Estimates, from a fitted model

# ML-estimated linear thermal expansion coefficient [10⁻⁶/K]; ML-estimated thermal conductivity [W m⁻¹ K⁻¹]; ML-estimated bulk modulus [GPa]
K2ScMn2I3Br6 is 25, 0.59, 14.9
Sr2O3 (Ia-3) is 15, 3.11, 89
RhPTe is 7.9, 13.5, 152
TmH2BrO2 is 19, 1.75, 56
LiCo(SeO4)2 is 17, 2.51, 48.7
V0.04Ta0.96C0.98 is 7.0, 40.3, 344
Ho3Ge2Tl3O12 is 8, 2.23, 137
Nd0.95Gd0.05InO3 is 9, 3.45, 164
CoSClO4 is 16, 2.42, 43.3
CaNdNiO4 (I4/mmm) is 12, 3.30, 141
BaTiN2 is 11, 5.4, 104
Li0.7Cs0.3Cl is 45, 0.92, 21.4
RbAl(SiO3)2 is 10, 2.82, 55
SmAg2Ga2 is 16, 30.5, 83
V8Co (I4/mmm) is 9, 26.4, 179
NdGa3SbAs3 is 9, 2.18, 73
SSeP is 22, 2.58, 13.7